Machine-learning estimates for materials that may not exist (not calculations).

formula, symmetry, method, onset of direct absorption at 10 per μm [eV]
KCaZnSb, F-43m, ML-r2SCAN+rVV10 shifted to the HSE06 gap, 1.36
Hg₄Al₂Mg₄Se₄S₇, "P1̄, triclinic", ML-r2SCAN+rVV10 shifted to the HSE06 gap, 3.26
PuNa₂Br₆, "P3̄1m, trigonal", ML-r2SCAN+rVV10 shifted to the HSE06 gap, 2.81
Ge23H24F2CoN5O2P, P1, ML-r2SCAN+rVV10 shifted to the HSE06 gap, 3.13
Al₃Pb₃Ge₂SbO₁₄, "P321, trigonal", ML-r2SCAN shifted to the HSE06 gap, 5.29
Cd₇MgTeS₇, "Pnma, orthorhombic", ML-r2SCAN+rVV10 shifted to the HSE06 gap, 3.45
RuO(VO4), C2/c, ML-r2SCAN shifted to the HSE06 gap, 2.02
SrRaTe₂, "R3̄m, rhombohedral", ML-r2SCAN shifted to the HSE06 gap + SOC, 2.99
La₂LiCsO₄, "Cmcm, orthorhombic", ML-r2SCAN shifted to the HSE06 gap, 5.59
BaAgKI₄, "P2₁/m, monoclinic", ML-r2SCAN+rVV10 shifted to the HSE06 gap, 4.73
Pt₂TaTlO₈, "C2/m, monoclinic", ML-r2SCAN shifted to the HSE06 gap, 3.24
In₈ZrBa₂Te₁₄S₂, "P1̄, triclinic", ML-r2SCAN+rVV10 shifted to the HSE06 gap, 2.20
TiMnGeO₅, "Pnma, orthorhombic", ML-r2SCAN+U shifted to the HSE06 gap, 4.48
magnesium orthotellurate (Mg₃TeO₆), "R3̄, rhombohedral", ML-r2SCAN shifted to the HSE06 gap, 6.03
Ni₂MgNa₁₈Se₁₂, "P2₁, monoclinic", ML-r2SCAN+rVV10 shifted to the HSE06 gap, 3.27
Ag₅Zr₃Li₃Cl₂₀, "P3̄, trigonal", ML-r2SCAN shifted to the HSE06 gap, 3.78
Rb3ScS3, P21/c, ML-r2SCAN+rVV10 shifted to the HSE06 gap, 4.24
C₁₀H₉NbO₄, "P1̄, triclinic", ML-r2SCAN+rVV10 shifted to the HSE06 gap, 3.48
ScIn3H4Se4, P-1, ML-r2SCAN+rVV10 shifted to the HSE06 gap, 2.94
CaBaSb₂F₁₀, "Imma, orthorhombic", ML-r2SCAN shifted to the HSE06 gap, 6.15
Sn₃ZrO₈, "P4̄2₁m, tetragonal", ML-r2SCAN shifted to the HSE06 gap, 5.30
C₃₀H₂₂N₂Se₆, "P1̄, triclinic", ML-r2SCAN+rVV10 shifted to the HSE06 gap, 2.86
Ga₃Sc₂Rb₅Te₃Se₇, "C2, monoclinic", ML-r2SCAN+rVV10 shifted to the HSE06 gap, 3.09
Li6HgCl8, Fm-3m, ML-r2SCAN shifted to the HSE06 gap, 5.18
Ag₄Al₇GdK₄Te₁₆, "I4̄, tetragonal", ML-r2SCAN+rVV10 shifted to the HSE06 gap, 3.14
Fe₂TeS₂, "I4₁md, tetragonal", ML-r2SCAN+rVV10 shifted to the HSE06 gap, 2.23
NaBa₄As₃O₁₂, "I4̄2d, tetragonal", ML-r2SCAN shifted to the HSE06 gap, 6.84
Al₂YbSe₄, "Cccm, orthorhombic", ML-r2SCAN shifted to the HSE06 gap + SOC, 3.74
Cu₆GeWS₈, "P1̄, triclinic", ML-r2SCAN shifted to the HSE06 gap, 2.33
Mg₃Na₂Te₄, "P4₃2₁2, tetragonal", ML-r2SCAN+rVV10 shifted to the HSE06 gap, 3.89
Ag₃Sm₂NaTe₅, "Cmcm, orthorhombic", ML-r2SCAN+rVV10 shifted to the HSE06 gap, 2.37
NbSmSr₂O₆, "Fm3̄m, cubic", ML-r2SCAN shifted to the HSE06 gap, 5.11